cerium(001) deposited on zinc oxide (10$\bar{1}$0) (wurtzite structure) | ML-r2SCAN+rVV10 with HSE06 band edges | n-type SBH -0.41 eV
silver(001) deposited on magnesium silicon nitride (010) (β-NaFeO2 structure) | ML-r2SCAN+rVV10 with HSE06 band edges | n-type SBH 2.94 eV
niobium(110) deposited on yttrium tantalate ($\bar{1}$11) (M′-fergusonite structure) | ML-r2SCAN+rVV10 with HSE06 band edges | n-type SBH 1.44 eV
CuZn(110) on Si2N2O(110) (sinoite structure) | ML-r2SCAN+rVV10 with HSE06 band edges | n-type SBH 4.17 eV
CuAu(101) deposited on silica(101) (α-cristobalite structure) | ML-r2SCAN+rVV10 with HSE06 band edges | n-type SBH 4.11 eV
CuAu(101) deposited on lanthanum indate (100) (orthorhombic perovskite structure) | ML-r2SCAN+rVV10 with HSE06 band edges | n-type SBH 1.82 eV
niobium(110) deposited on indium oxide (110) (bixbyite structure) | ML-r2SCAN+rVV10 with HSE06 band edges | n-type SBH -0.58 eV
silver(111) deposited on bismuth oxide (010) (bismite structure) | ML-r2SCAN+rVV10 with HSE06 band edges | n-type SBH 1.29 eV